Properties predicted by machine learning for materials that may not exist:

LaCuSnSe3 (space group Pca21) / ML-r2SCAN+rVV10 / valence-band separation Ev1 − Ev2 within the VBM spin channel: 0.011 eV